amorphous Se-Si-S (17 at.% Si and 7 at.% S, balance Se) was studied in ML-r2SCAN+rVV10 (remark: a learned potential made the glass), where its dens. equals 3.63 g cm⁻³.
amorphous titanium barium zirconium oxide (Ba/(Ti+Ba+Zr) = 0.24, Zr/(Ti+Ba+Zr) = 0.19) was studied in ML-r2SCAN+rVV10 (remark: a learned potential made the glass), where its dens. equals 4.61 g cm⁻³.
amorphous silicon boron aluminum germanium oxide (B/(Si+B+Al+Ge) = 0.25, Al/(Si+B+Al+Ge) = 0.21, Ge/(Si+B+Al+Ge) = 0.18) was studied in ML-r2SCAN+rVV10 (remark: a learned potential made the glass), where its dens. equals 2.54 g cm⁻³.
Within ML-r2SCAN+rVV10, amorphous niobium titanium zinc oxide (Nb0.79Ti0.17Zn0.04O2.355) (remark: a learned potential made the glass) is found to have a dens. of 4.24 g cm⁻³.
amorphous zirconium hafnium germanium oxide (Zr0.66Hf0.29Ge0.05O2) was studied in ML-r2SCAN+rVV10 (remark: a learned potential made the glass), where its dens. equals 6.63 g cm⁻³.
amorphous Fe-P-O (18 at.% P and 7 at.% O, balance Fe) was studied in ML-DFT (r2SCAN) (remark: a learned potential made the glass), where its dens. equals 6.94 g cm⁻³.
amorphous B93Mo7 oxynitride with 50% N was studied in ML-r2SCAN+rVV10 (remark: a learned potential made the glass), where its dens. equals 2.46 g cm⁻³.
amorphous germanium indium magnesium oxide (In/(Ge+In+Mg) = 0.34, Mg/(Ge+In+Mg) = 0.1) was studied in ML-r2SCAN+rVV10 (remark: a learned potential made the glass), where its dens. equals 5.18 g cm⁻³.
amorphous barium silicon hafnium boron oxide (Si/(Ba+Si+Hf+B) = 0.28, Hf/(Ba+Si+Hf+B) = 0.2, B/(Ba+Si+Hf+B) = 0.15) was studied in ML-r2SCAN+rVV10 (remark: a learned potential made the glass), where its dens. equals 4.98 g cm⁻³.
Within ML-DFT (r2SCAN), amorphous Ta65Co35 (remark: a learned potential made the glass) is found to have a dens. of 14.89 g cm⁻³.
amorphous Ni-Cr-Fe-Nb (25 at.% Cr, 24 at.% Fe and 13 at.% Nb, balance Ni) was studied in ML-DFT (r2SCAN) (remark: a learned potential made the glass), where its dens. equals 8.00 g cm⁻³.
amorphous germanium tantalum lead lanthanum oxide (Ta/(Ge+Ta+Pb+La) = 0.36, Pb/(Ge+Ta+Pb+La) = 0.08, La/(Ge+Ta+Pb+La) = 0.05) was studied in ML-r2SCAN+rVV10 (remark: a learned potential made the glass), where its dens. equals 5.83 g cm⁻³.
amorphous hafnium silicon aluminum oxide (Si/(Hf+Si+Al) = 0.17, Al/(Hf+Si+Al) = 0.13) was studied in ML-r2SCAN+rVV10 (remark: a learned potential made the glass), where its dens. equals 7.58 g cm⁻³.
Within ML-r2SCAN+rVV10, amorphous germanium calcium zirconium oxide (Ca/(Ge+Ca+Zr) = 0.3, Zr/(Ge+Ca+Zr) = 0.12) (remark: a learned potential made the glass) is found to have a dens. of 4.15 g cm⁻³.
Within ML-r2SCAN+rVV10, amorphous Ge23Te61Se16 (remark: a learned potential made the glass) is found to have a dens. of 5.18 g cm⁻³.
amorphous gallium aluminum oxide (Ga0.66Al0.34O1.5) was studied in ML-r2SCAN+rVV10 (remark: a learned potential made the glass), where its dens. equals 4.58 g cm⁻³.